O3Ti2In (space group Cmmm) / ML-r²SCAN / interband contribution to ε_2 at 5 eV 3.90
CaMnIrAs2 (space group I-4m2) / ML-r²SCAN / interband contribution to ε_2 at 5 eV 7.97
CaCuSb4 (space group Cmcm) / ML-r²SCAN / interband contribution to ε_2 at 5 eV 6.05
LaHg4 (space group C2/m) / ML-r²SCAN / interband contribution to ε_2 at 5 eV 4.78
Ca3Cu4 (space group R-3) / ML-r²SCAN / interband contribution to ε_2 at 5 eV 3.18
SiIr2Pd (space group P4/mmm) / ML-r²SCAN / interband contribution to ε_2 at 5 eV 8.12
LaInCu3Pd (space group Cmmm) / ML-r²SCAN / interband contribution to ε_2 at 5 eV 6.74
La2Pd4SnAs3 (space group P-4m2) / ML-r²SCAN / interband contribution to ε_2 at 5 eV 7.70
BaNi6Sn6 (space group Immm) / ML-r²SCAN / interband contribution to ε_2 at 5 eV 10.5
NdMn4Zn5Sn12Os4 (space group P63/mmc) / ML-r²SCAN / interband contribution to ε_2 at 5 eV 10.7
BaGa3Si (space group I4mm) / ML-r²SCAN / interband contribution to ε_2 at 5 eV 5.85
Ca2YIrPd10 (space group R-3m) / ML-r²SCAN / interband contribution to ε_2 at 5 eV 5.63